Surrogate-model predictions

Task: estimate the ML-predicted HSE result for a Cd$_\text{Si}$-Zn$_\text{Si}$ pair in beta-silicon nitride.
Answer: binding energy of the complex (Cd$_\text{Si}^{0}$ + Zn$_\text{Si}^{-}$ ⇌ (Cd$_\text{Si}$–Zn$_\text{Si}$)$^{-}$, positive = bound) 0.61 eV

Task: estimate the surrogate HSE result for a Ca$_\text{Sn}$-Ta$_\text{Sn}$ pair in rutile tin dioxide [P4$_2$/mnm].
Answer: binding energy of the complex (neutral pair from neutral constituents, positive = bound) 2.95 eV

Task: estimate the surrogate HSE result for a Sc$_\text{Zn}$-Ti$_\text{Zn}$ pair in zincblende zinc sulfide [F-43m].
Answer: binding energy of the complex (neutral pair from neutral constituents, positive = bound) 0.45 eV

Q: What does ML-estimated HSE give for a Fe$_\text{Al}$-Cu$_\text{i}$ pair in α-alumina?
A: The binding energy of the complex (Fe$_\text{Al}^{0}$ + Cu$_\text{i}^{+}$ ⇌ (Fe$_\text{Al}$–Cu$_\text{i}$)$^{+}$, positive = bound) is 0.54 eV.

Task: estimate the surrogate HSE result for a Zn$_\text{Ga}$-O$_\text{i}$ pair in β-gallium oxide (remark: shallow levels aren't counted).
Answer: (-/3-) charge transition level above the VBM 3.7 eV

Q: What does surrogate HSE give for a C$_\text{O}$-K$_\text{Be}$ pair in alpha-beryllium oxide (remark: shallow levels aren't counted)?
A: The (2+/+) charge transition level below the CBM is 7.47 eV.

Q: What does surrogate HSE give for an O$_\text{As}$-Ti$_\text{Ga}$ pair in zincblende gallium arsenide [F-43m] (remark: shallow levels aren't counted)?
A: The (0/-) charge transition level below the CBM is 0.25 eV.

Q: What does ML-predicted HSE give for a B$_\text{Si}$-S$_\text{Si}$ pair in silicon-I?
A: The binding energy of the complex (Fermi level at the valence band maximum, positive = bound) is 0.8 eV.

Q: What does estimated HSE give for an O$_\text{N}$-Mn$_\text{i}$ pair in 2H-aluminum nitride?
A: The binding energy of the complex (O$_\text{N}^{+}$ + Mn$_\text{i}^{+}$ ⇌ (O$_\text{N}$–Mn$_\text{i}$)$^{2+}$, positive = bound) is -0.55 eV.

Q: What does estimated HSE give for a Sr$_\text{Si}$-V$_\text{Si}$ pair in alpha-quartz silica (remark: shallow levels aren't counted)?
A: The (-/2-) charge transition level above the VBM is 3.57 eV.

Q: What does surrogate r²SCAN give for vacancy-mediated Ga diffusion on the Ni sublattice in NiSi$_2$ (nickel disilicide) [Fm-3m] (fluorite-type)?
A: The migration barrier is 3.46 eV.

Task: estimate the ML-estimated HSE result for vacancy-mediated Ca diffusion on the Zr sublattice in ZrO$_2$ (zirconia) [P2$_1$/c] (monoclinic, 6- charge state).
Answer: migration barrier 2.6 eV

Task: estimate the ML-estimated HSE result for an Al$_\text{Hf}$-Re$_\text{Hf}$ pair in ferroelectric orthorhombic hafnium oxide.
Answer: binding energy of the complex (Al$_\text{Hf}^{-}$ + Re$_\text{Hf}^{2+}$ ⇌ (Al$_\text{Hf}$–Re$_\text{Hf}$)$^{+}$, positive = bound) 0.62 eV

Q: What does estimated HSE give for a Nb$_\text{In}$-C$_\text{i}$ pair in ZB indium phosphide?
A: The binding energy of the complex (Fermi level at the conduction band minimum, positive = bound) is 1.03 eV.

Q: What does ML-HSE give for Cr on Si's site next to Mn on C's site in 3C-SiC?
A: The binding energy of the complex (Cr$_\text{Si}^{+}$ + Mn$_\text{C}^{2+}$ ⇌ (Cr$_\text{Si}$–Mn$_\text{C}$)$^{3+}$, positive = bound) is 0.79 eV.

Q: What does ML-HSE give for a H$_\text{i}$-Zn$_\text{i}$ pair in B4 zinc oxide?
A: The binding energy of the complex (H$_\text{i}^{+}$ + Zn$_\text{i}^{2+}$ + 2 e⁻ ⇌ (H$_\text{i}$–Zn$_\text{i}$)$^{+}$, positive = bound) is -0.23 eV.